Estimates for ideal, clean interfaces

1. Pd₂Si (10-10) (P-62m)/PrCuS₂ (001) (P2₁/c) stack: ML-r2SCAN+rVV10 (remark: this method failed a lab check: work of separation) W_sep 1.55 J/m^2
2. P4/mbm V3B2(100) on Pm-3m KTaO3(110): ML-r2SCAN+rVV10 (remark: this method failed a lab check: work of separation) W_sep 2.6 J/m^2
3. SrMg (111) (Pm-3m)/OsP₂ (001) (Pnnm) stack: ML-r2SCAN+rVV10 (remark: this method failed a lab check: work of separation) W_sep 2.82 J/m^2
4. YSe (100) (Fm-3m)/MoS₂ (0001) (R3m) stack: ML-r2SCAN+rVV10 (remark: this method failed a lab check: work of separation) W_sep 0.9 J/m^2
5. I41/amd WB(001) on R-3 Mo3Te4(10-11): ML-r2SCAN+rVV10 W_sep 1.33 J/m^2
6. Be (0001) in contact with Si-ended Mo₅Si₃ (110) (W5Si3 type): ML-r2SCAN+rVV10 (remark: this method has passed no lab check, and failed one on pairs that react) W_sep 2.26 J/m^2
7. ZrIr₃ (111) (Pm-3m)/LaMg (110) (Pm-3m) stack: ML-r2SCAN+rVV10 W_sep 3.4 J/m^2
8. I-4 Cu2ZnSnS4(100) on I41/a CaWO4(001): ML-r2SCAN+rVV10 W_sep 0.44 J/m^2
9. P63/mmc Nb4AlC3(0001) on P63/mmc Ta2AlC(0001): ML-r2SCAN+rVV10 W_sep 6.14 J/m^2
10. P-3m1 CaI2(0001) on Pm-3m K3OI(100): ML-r2SCAN+rVV10 W_sep 0.26 J/m^2
11. Fm-3m Pd(111) on I4/m Hf5Te4(110): ML-r2SCAN+rVV10 W_sep 2.8 J/m^2
12. Pm-3n V3Ge(100) on P4/nmm TaMoN(001): ML-r2SCAN+rVV10 W_sep 2.61 J/m^2
13. MgPd (110) (Pm-3m)/Bi (01-15) (R-3m) stack: ML-r2SCAN+rVV10 W_sep 1.25 J/m^2
14. YSi₂ (001) (I4₁/amd)/ThN (100) (Fm-3m) stack: ML-r2SCAN+rVV10 W_sep 1.96 J/m^2
15. Pm-3m FeRh(100) on Cmcm CaAg(111): ML-r2SCAN+rVV10 W_sep 2.69 J/m^2
16. As₂Te₃ (100) (C2/m)/AlF₃ (0001) (R-3c) stack: ML-r2SCAN+rVV10 W_sep 0.22 J/m^2
17. Pm-3n W(100) on I-42m NiSi3P4(102): ML-r2SCAN+rVV10 (remark: this method failed a lab check: work of separation) W_sep 3.78 J/m^2
18. P63/mmc Nb2GaC(0001) on Pnnm OsSb2(010): ML-r2SCAN+rVV10 (remark: this method failed a lab check: work of separation) W_sep 3.24 J/m^2
19. Im-3m V(100) on P21/c ZrO2(110): ML-r2SCAN+rVV10 (remark: this method failed a lab check: work of separation) W_sep 2.22 J/m^2
20. TiRu (111) (Pm-3m)/Ga₂AsP (100) (P-4m2) [zincblende (110)] stack: ML-r2SCAN+rVV10 (remark: this method failed a lab check: work of separation) W_sep 3.27 J/m^2
21. P6/mmm SrAg5(11-21) on Ima2 Ca2Al2O5(010): ML-r2SCAN+rVV10 (remark: this method failed a lab check: work of separation) W_sep 1.14 J/m^2
22. Ag₃PO₄ (110) (P-43n)/B₆P (10-11) (R-3m) stack: ML-r2SCAN+rVV10 W_sep 2.13 J/m^2
23. LaPb₃ (100) (Pm-3m)/CaHCl (001) (P4/nmm) stack: ML-r2SCAN+rVV10 (remark: this method failed a lab check: work of separation) W_sep 0.25 J/m^2
24. Pd₁₃Te₃ (100) (Fd-3m)/ScAuSn (100) (F-43m) stack: ML-r2SCAN+rVV10 (remark: this method failed a lab check: work of separation) W_sep 2.9 J/m^2